Surrogate-model predictions

1. monoclinic HfO2 in P21/c, Cu_i interstitial next to interstitial O: ML-HSE06 (remark: shallow levels aren't counted) position of the -1/-3 level above the VBM 5.25 eV